Compound	Symmetry	Theory	Average electron effective mass [m_0]
monoclinic Li5MoO5	C2/m	ML-r²SCAN+U	1.65